{"compound": "hexagonal YSc2B6", "space_group": "P6/mmm", "method": "ML-DFT (r2SCAN)", "real part of the dielectric function at 633 nm": 9}
{"compound": "tetragonal Ti4Rh4Pt5", "space_group": "I4/m", "method": "ML-DFT (r2SCAN)", "real part of the dielectric function at 633 nm": 8}
{"compound": "Ba2CuZn4Ge3", "space_group": "P-4m2", "method": "ML-DFT (r2SCAN)", "real part of the dielectric function at 633 nm": 7}
{"compound": "monoclinic Sr4Ge8AsPt3", "space_group": "Cc", "method": "ML-DFT (r2SCAN)", "real part of the dielectric function at 633 nm": 3}
{"compound": "orthorhombic Hf8Zn2NiSn2Rh3", "space_group": "Cmmm", "method": "ML-DFT (r2SCAN)", "real part of the dielectric function at 633 nm": 2}
{"compound": "hexagonal Y3Sn3AsPt2", "space_group": "P-62m", "method": "ML-DFT (r2SCAN)", "real part of the dielectric function at 633 nm": 2}
{"compound": "monoclinic Rh7PtBi2Te2", "space_group": "C2/m", "method": "ML-DFT (r2SCAN)", "real part of the dielectric function at 633 nm": -8}
{"compound": "LaGaZn2", "space_group": "P4/mmm", "method": "ML-DFT (r2SCAN)", "real part of the dielectric function at 633 nm": -12}